# Values estimated by a neural network for possibly hypothetical materials

When monoclinic Al2Y4Li4K2B2O15 (C2/m) is calculated with ML-r²SCAN+rVV10, the cohesion energy is 6.14 eV per atom. When tetragonal AuBiNa2O4 (I4/mcm) is calculated with ML-HSE, the mean atomic volume is 14.0 Å3/atom. We ran ML-r²SCAN on orthorhombic Sn7Zn2Ba3 (Cmmm) and found that its perceptual lightness L* is 80.7. We ran ML-r²SCAN+rVV10 and r²SCAN on Ba4SbAsO (I4mm) and found that its polaron mass for electrons is 0.319 m_e. When a S antisite on the Ga site in tetragonal GaZnS2 (I-42d) (optimal growth conditions for forming the defect) is calculated with ML-r²SCAN with HSE06 band edges (remark: further charges may be stable), the E_f(q = 0, E_F = E_VBM) is 2.49 eV. When monoclinic Mn8Zr3La (Cm) is calculated with ML-r²SCAN, the elastic stiffness C13 is 24 GPa. When monoclinic PaAg2Na2Te4 (C2/m) (at a temperature of 300 K) is calculated with ML-r²SCAN+rVV10, the lattice thermal conductivity along the c axis is 0.53 W/(m K). We ran ML-r²SCAN on a neutral Ca vacancy in rhombohedral Al7Ni2Ca3 (R-3m) (μ_Ca at the Ca-rich limit) and found that its change in total magnetic moment is 0.00 μB. When AuAlWO6 (Pbcm) is calculated with ML-r²SCAN, the predicted energy gap including spin-orbit interaction is 1.59 eV. When Ca4SbPO (I4mm) (at 300 K) is calculated with ML-r²SCAN+rVV10, the median heat-carrier lifetime is 10.0 ps. When tetragonal ReTlRb2O4 (I-4) is calculated with ML-r²SCAN, the c-axis hole mass m_h,c is 6.0 m_e. We ran ML-r²SCAN with spin–orbit coupling on monoclinic SnRh2ZnO6 (P2/c) and found that its SOC-induced conduction-band spin splitting is 0.0 meV.